Estimates, from a fitted model

Columns: ML-estimated polycrystalline bulk modulus [GPa]; ML-estimated θ_D [K]; ML-estimated shear modulus [GPa]; ML-estimated highest phonon frequency ω_max [cm⁻¹]; ML-estimated formation enthalpy [eV atom⁻¹]
Nb2Se3O11 [P2_12_12] = 33 307 24.6 970 -1.71
YbLuO3 = 160 390 76 640 -3.84
SrZrI6 = 12 114 6.9 200 -1.37
Ba5ZnO6 = 80 286 34.7 460 -2.70
Te0.9Se0.1 = 20 152 15.5 160 -0.03
PdNiS0.15O2.85 = 170 421 61 740 -0.99
TbGaO3 = 190 511 92 680 -3.12
MoN4O11 = 14 244 9.7 1800 -0.52
Co22I = 160 398 66 290 0.00
HfSnO3 = 32 274 31.6 670 -2.81
Ca0.75Mg0.25Br2 = 20 176 9.7 260 -2.22
Cr5S3I3Cl6 = 21 215 14.6 430 -1.04
Ga0.93Co0.07N = 190 589 103 710 -0.67
Ir0.91Re0.09 = 350 405 232 200 -0.05
NdMnAsO0.94F0.06 = 75 287 39.1 420 -2.06
Ho2Zn4Si4O15 = 120 454 47.8 1000 -2.95